Surrogate-model predictions

At the ML-estimated r2SCAN+rVV10 level, Pd7Se4(010) [P2_12_12] with a TaAs(103) [I4_1md] overlayer shows a work of separation of 2.08 J/m2. At the ML-estimated r2SCAN+rVV10 level, the interface between NiAl(110) and lithiophosphate-type Li3PO4(010) (remark: this method failed a lab check: a work of adhesion's change between two substrates) shows a work of separation of 0.58 J/m2. At the ML-estimated r2SCAN+rVV10 level, Pm-3m LaPb3(110) on C2/c Cu6Sn5(100) shows a work of separation of 1.57 J/m2. According to ML-estimated r2SCAN+rVV10, Ni3Si(111) [Pm-3m] with a Ru(0001) [P6_3/mmc] overlayer has a work of separation of 4.66 J/m2. At the ML-estimated r2SCAN+rVV10 level, Im-3m Cs(100) on Pm-3m HoMg(100) shows a work of separation of 0.57 J/m2. At the ML-estimated r2SCAN+rVV10 level, Pm-3m ScAl3(111) on I-42m Zr3GeO8(101) (remark: this method failed a lab check: work of separation) shows a work of separation of 1.85 J/m2. At the ML-estimated r2SCAN+rVV10 level, Pmmn Cu3Al(100) on P-3m1 Mg3Sb2(0001) (remark: this method failed a lab check: work of separation) shows a work of separation of 1.33 J/m2. According to ML-estimated r2SCAN+rVV10, SiO2(110) [I-42d] with a LaPt2(100) [Fd-3m] overlayer (remark: this method failed a lab check: work of separation) has a work of separation of 2.7 J/m2. According to ML-estimated r2SCAN+rVV10, the interface between La(111) and WSi-terminated W5Si3-type W5Si3(110) (remark: this method has passed no lab check, and failed one on pairs that react) has a work of separation of 3.01 J/m2. At the ML-estimated r2SCAN+rVV10 level, GaSb(110) [F-43m] with a Nb3S4(10-10) [P6_3/m] overlayer (remark: this method failed a lab check: work of separation) shows a work of separation of 0.98 J/m2. At the ML-estimated r2SCAN+rVV10 level, Pm-3n W(110) on P-3m1 Ba3MgNb2O9(11-20) (remark: this method failed a lab check: work of separation) shows a work of separation of 1.91 J/m2. According to ML-estimated r2SCAN+rVV10, P-3m1 Sb2Te(0001) on P213 CoSi(110) has a work of separation of 0.85 J/m2.